Surrogate-model predictions

An arsenic atom occupying a silicon site paired with tellurium in place of one silicon atom in 3C-SiC was studied in ML-HSE06, where its defect-pair binding energy for As_Si(+1) + Te_Si(+2) + e⁻ → As_Si–Te_Si(+2) equals -0.58 eV.
Ni occupying one Hf site paired with a single S atom replacing O at nearest-neighbour distance in monoclinic HfO2 was studied in estimated HSE06, where its binding energy of the pair in charge state -3 equals 1.31 eV.